Values estimated by a neural network for real and hypothetical materials (not simulated directly)

When Zr6CGa2 (No. 189) is calculated with ML-r2SCAN meta-GGA, the shear modulus is 69 GPa.
When In0.9375Ga0.0625As/In0.625Ga0.375As0.875P0.125 on GaSb(110) is calculated with ML-HSE06 + SOC (remark: this method failed a lab check), the hole barrier from the first layer into the second is -0.07 eV.
When Pt3In3ZnAlTi8 (No. 123) is calculated with ML-r2SCAN meta-GGA, the plasma frequency is 3.15 eV.
When the largely disordered LuTi/amorphous HfO2 interface, interfacial oxygen 7 nm⁻² is calculated with ML-r2SCAN meta-GGA (remark: a learned potential made the glass), the unrelaxed work of separation is 3.87 J/m².
When Pd(111) [Fm-3m] grown on TiO2(100) [P4_2/mnm], lattice match 3 is calculated with ML-r2SCAN+rVV10 (remark: this method failed a lab check), the work of separation is 0.87 J/m².
We ran ML-r2SCAN meta-GGA on the La-Cr-Nb compound La2Cr3Nb (No. 12) and found that its predicted band gap is 0.00 eV.
We ran ML-r2SCAN meta-GGA on the (112) surface of Sr2Pb2TeSe3 (I4/mmm) and found that its ionization energy is 4.44 eV.
When Lu2TiO5 (lutetium titanium oxide) (No. 63) (absolute temperature 300 K) is calculated with ML-r2SCAN meta-GGA, the isotopically pure lattice thermal conductivity is 6.6 W/(m K).
When a-Fe-Mo-B (23 at.% Mo and 19 at.% B, balance Fe) is calculated with ML-r2SCAN meta-GGA (remark: a learned potential made the glass; the modulus is about 15% above a fully relaxed glass's), the Young's modulus is 175 GPa.
When ScNbO4(010) [P2/c] grown on ZnV2O6(201) [C2/m] is calculated with ML-r2SCAN+rVV10 (remark: this method failed a lab check), the work of separation is 0.96 J/m².
When Cs2NaTbBr6 (Fm-3m) is calculated with ML-r2SCAN+rVV10 (remark: without LO-TO splitting), the highest zone-center phonon frequency is 210 cm-1.
We ran ML-r2SCAN+rVV10 on the (112) surface of YNi2Ga (Pnma) and found that its work function is 3.90 eV.
When paired Se-on-S and S-on-Se antisites in ordered AgTe0.5SeS0.5 (No. 9) (charge: 0) is calculated with ML-r2SCAN meta-GGA, the energy to exchange two nearby atoms is 0.08 eV.
We ran ML-r2SCAN+rVV10 with HSE06 band edges on a CsHgF3(100) [Pm-3m]/SrF2(111) [Fm-3m] junction and found that its valence offset (film less substrate) is 2.28 eV.
We ran ML-r2SCAN meta-GGA on KCu9Si4 (potassium copper silicide) (No. 200) and found that its formation energy is -0.06 eV/atom.
We ran ML-r2SCAN+rVV10 on ordered LaSb0.5As0.25P0.25 (No. 10) and found that its formation energy is -1.65 eV/atom.